ML estimates for materials that may not exist (not first-principles results):

[ML-HSE06 with spin–orbit coupling] In0.3125Ga0.6875As/In0.25Al0.75As0.75P0.25 on In0.3125Al0.6875P(001) (remark: this method failed a lab check): conduction-band offset (In0.25Al0.75As0.75P0.25 minus In0.3125Ga0.6875As) = 0.31 eV
[ML-HSE06 with spin–orbit coupling] Zn0.1875Mg0.8125Se/Zn0.5Mg0.5Se0.8125Te0.1875 on ZnSe(001) (remark: this method failed a lab check): conduction-band offset (Zn0.5Mg0.5Se0.8125Te0.1875 minus Zn0.1875Mg0.8125Se) = -0.05 eV
[ML-HSE06 with spin–orbit coupling] junction between In0.125Al0.875As0.25Sb0.75 and In0.8125Al0.1875As0.6875Sb0.3125 (substrate: AlAs0.55Sb0.45(001)) (remark: this method failed a lab check): conduction-band offset (In0.8125Al0.1875As0.6875Sb0.3125 minus In0.125Al0.875As0.25Sb0.75) = -0.71 eV
[ML-HSE06 with spin–orbit coupling] junction between In0.0625Al0.25Ga0.6875As0.125P0.875 and In0.125Ga0.875As0.8125Sb0.1875 (substrate: InP(001)) (remark: this method failed a lab check): conduction-band offset (In0.125Ga0.875As0.8125Sb0.1875 minus In0.0625Al0.25Ga0.6875As0.125P0.875) = -0.30 eV
[ML-HSE06 with spin–orbit coupling] junction between Zn0.1875Mg0.8125Se and Zn0.3125Mg0.6875Te (substrate: MgSe(001)) (remark: this method failed a lab check): conduction-band offset (Zn0.3125Mg0.6875Te minus Zn0.1875Mg0.8125Se) = 0.52 eV
[ML-HSE06 with spin–orbit coupling] junction between InAs0.9375Sb0.0625 and InP0.5Sb0.5 (substrate: InP(001)) (remark: this method failed a lab check): conduction-band offset (InP0.5Sb0.5 minus InAs0.9375Sb0.0625) = 0.56 eV
[ML-HSE06 with spin–orbit coupling] junction between AlAs0.5Sb0.5 and Zn0.5Mg0.5Se (substrate: In0.875Al0.125As(001)) (remark: this method failed a lab check): conduction-band offset (Zn0.5Mg0.5Se minus AlAs0.5Sb0.5) = -0.25 eV
[ML-HSE06 with spin–orbit coupling] junction between Al0.1875Ga0.8125As and In0.375Al0.625P (substrate: In0.25Al0.75P(110)) (remark: this method failed a lab check): conduction-band offset (In0.375Al0.625P minus Al0.1875Ga0.8125As) = -0.27 eV
[ML-HSE06 with spin–orbit coupling] junction between GaSb and MgS0.5Se0.25Te0.25 (substrate: ZnSe0.25Te0.75(001)) (remark: this method failed a lab check): conduction-band offset (MgS0.5Se0.25Te0.25 minus GaSb) = 0.27 eV
[ML-HSE06 with spin–orbit coupling] junction between Hg0.3125Cd0.4375Mg0.25S and Si0.09375Ge0.90625 (substrate: Si0.1875Ge0.8125(001)) (remark: this method failed a lab check): conduction-band offset (Si0.09375Ge0.90625 minus Hg0.3125Cd0.4375Mg0.25S) = 0.63 eV
[ML-HSE06 with spin–orbit coupling] CdSe0.3125Te0.6875/Al0.8125Ga0.1875As0.4375Sb0.5625 on InSb(110) (remark: this method failed a lab check): conduction-band offset (Al0.8125Ga0.1875As0.4375Sb0.5625 minus CdSe0.3125Te0.6875) = 0.11 eV
[ML-HSE06 with spin–orbit coupling] junction between Si0.6875Ge0.21875Sn0.09375 and Ge (substrate: Si0.75Ge0.25(001)) (remark: this method failed a lab check): conduction-band offset (Ge minus Si0.6875Ge0.21875Sn0.09375) = 0.33 eV